W₂C(101)/Ir(111) interface | ML-r2SCAN+rVV10 (remark: this method failed a lab check) | work of separation: 4.64 J/m²
Si-terminated Mo₃Si(110)/TiN(001) interface | ML-r2SCAN+rVV10 (remark: this method failed a lab check) | work of separation: 1.83 J/m²
BaSO₄(001)/Au(001) interface | ML-r2SCAN+rVV10 (remark: this method failed a lab check) | work of separation: 0.44 J/m²
YAlO₃(100)/Tl(0001) interface | ML-r2SCAN+rVV10 (remark: this method failed a lab check) | work of separation: 0.61 J/m²